Output of a DFT surrogate.

When the (Ra_Ir + Ir_Ra) defect complex in monoclinic IrRaO3 (C2/c, #15) (charge: 0) is calculated with ML-r²SCAN, the E_f (close antisite pair) is 5.5 eV.
When a film of R-3c PrAlO3(11-20) on P6_222 CrSi2(10-10) is calculated with ML-r²SCAN+rVV10 with HSE06 band edges (remark: 4f levels left out), the VBO (PrAlO3 − CrSi2) is -3.9 eV.
When Ti2N2S (P63/mmc) is calculated with ML-r²SCAN, the predicted band gap Eg is 0.0 eV.
We ran ML-r²SCAN+rVV10 on trigonal Ru4BiSnTi2 (P3m1, #156) and found that its predicted band gap Eg is 0.0 eV.
When amorphous Al90Mg6Ta4 oxynitride with 6% N is calculated with ML-r²SCAN (remark: a learned potential made the glass), the E_form is -3.0 eV per atom.
When monoclinic SnBrF (P2_1/c, #14) is calculated with ML-r²SCAN, the electronic contribution to the dielectric constant is 4.0.
We ran ML-r²SCAN+rVV10 with HSE06 band edges on the ZrSiO4(100) (zircon structure)/Zr(0001) interface and found that its electron injection barrier is 1.6 eV.
We ran ML-r²SCAN on orthorhombic Sn4Cu4Sc3 (Immm, #71) and found that its bare plasma frequency ωpl is 3.0 eV.